Machine-learning estimates, not calculations

TaIrTe4(001) [Pmn2_1]/Nb4AlC3(0001) [P6_3/mmc] junction; ML-r2SCAN+rVV10; work of separation: 1.68 J/m²
Cd(0001)/MgB2(10−11) (aluminium diboride type); ML-r2SCAN+rVV10 (remark: this method has passed no lab check, and failed one on pairs that react); work of separation: 1.22 J/m²
CoSn(20-21) [P6/mmm]/FePd(001) [P4/mmm] junction; ML-r2SCAN+rVV10; work of separation: 3.6 J/m²
LaMg(111) [Pm-3m]/Pt2Ge(11-21) [P-62m] junction; ML-r2SCAN+rVV10; work of separation: 3.46 J/m²
Pm-3m LaPb3(100) on Fd-3m LaNi2(110); ML-r2SCAN+rVV10; work of separation: 1.95 J/m²
ScGe(010) [Cmcm]/Cu(100) [Fm-3m] junction; ML-r2SCAN+rVV10; work of separation: 2.32 J/m²
YGe3(010) [Cmcm]/In2S3(001) [I4_1/amd] junction; ML-r2SCAN+rVV10 (remark: this method failed a lab check: work of separation); work of separation: 2.13 J/m²
Pnma PtSi(100) on F-43m BeS(111)A; ML-r2SCAN+rVV10 (remark: this method failed a lab check: work of separation); work of separation: 1.49 J/m²
HfIr3(111) [Pm-3m]/Cu2HgGeS4(103) [I-42m] junction; ML-r2SCAN+rVV10 (remark: this method failed a lab check: work of separation); work of separation: 2.4 J/m²
I4/mmm Ba4Sb2O(001) on Fm-3m BaF2(111); ML-r2SCAN+rVV10; work of separation: 0.33 J/m²
VB(010) [Cmcm]/InBi(001) [P4/nmm] junction; ML-r2SCAN+rVV10; work of separation: 2.49 J/m²
Ga(100) [Cmce]/Hf3Al3C5(0001) [P6_3/mmc] junction; ML-r2SCAN+rVV10; work of separation: 2.24 J/m²
InTe(111) [Fm-3m]/Rb2CaH4(001) [I4/mmm] junction; ML-r2SCAN+rVV10 (remark: this method failed a lab check: work of separation); work of separation: 0.25 J/m²
Mg3P2(110) [Ia-3]/GeTe(11-20) [R3m] junction; ML-r2SCAN+rVV10; work of separation: 1.02 J/m²
B13C2(01-15) [R-3m]/NbB2(0001) [P6/mmm] junction; ML-r2SCAN+rVV10; work of separation: 4.74 J/m²
CoSi(100) [P2_13]/Ti2C(111) [Fd-3m] junction; ML-r2SCAN+rVV10; work of separation: 4.66 J/m²
MoO2(100) [P4_2/mnm]/ZnSiN2(010) [Pna2_1] junction; ML-r2SCAN+rVV10 (remark: this method failed a lab check: work of separation); work of separation: 1.85 J/m²
AlGaAs2(001) [P-4m2] [zincblende (100)]/ThOTe(001) [P4/nmm] junction; ML-r2SCAN+rVV10; work of separation: 0.51 J/m²
MoSi2(001) [I4/mmm]/ThN(100) [Fm-3m] junction; ML-r2SCAN+rVV10; work of separation: 2.5 J/m²
Fm-3m Rh(100) on P6/mmm YbSi2(11-21); ML-r2SCAN+rVV10; work of separation: 4.7 J/m²
Mg(0001) [P6_3/mmc]/InPO4(112) [Cmcm] junction; ML-r2SCAN+rVV10 (remark: this method failed a lab check: work of separation); work of separation: 1.74 J/m²
P4/nmm HfSiS(001) on I4/mcm Ta2B(001); ML-r2SCAN+rVV10; work of separation: 2.98 J/m²
RuAl(110) [Pm-3m]/Sc2C(0001) [P-3m1] junction; ML-r2SCAN+rVV10; work of separation: 3.77 J/m²
PdSe2(001) [Pbca]/SrZrO3(010) [Pnma] junction; ML-r2SCAN+rVV10; work of separation: 0.7 J/m²
MgCu2(110) [Fd-3m]/Nb3Al2C(110) [P4_132] junction; ML-r2SCAN+rVV10; work of separation: 3.26 J/m²
TaTe4(100) [P4/mcc]/Fe(110) [Im-3m] junction; ML-r2SCAN+rVV10; work of separation: 1.6 J/m²
LaCuO2(01-12) [R-3m]/FeSe2(101) [Pnnm] junction; ML-r2SCAN+rVV10; work of separation: 0.58 J/m²
R-3c Zr3O(0001) on Fd-3m ZnGa2O4(111); ML-r2SCAN+rVV10 (remark: this method failed a lab check: work of separation); work of separation: 3.65 J/m²
CaAg(010) [Cmcm]/Tm(0001) [P6_3/mmc] junction; ML-r2SCAN+rVV10; work of separation: 1.54 J/m²
Pa-3 PdSb2(100) on Pm-3m Pd3Sn(100); ML-r2SCAN+rVV10; work of separation: 2.66 J/m²
I41/amd NbBO4(110) on I4/mmm OsAl2(101); ML-r2SCAN+rVV10; work of separation: 1.63 J/m²
C(0001) [P6_3/mmc]/TiH2(101) [I4/mmm] junction; ML-r2SCAN+rVV10; work of separation: 0.54 J/m²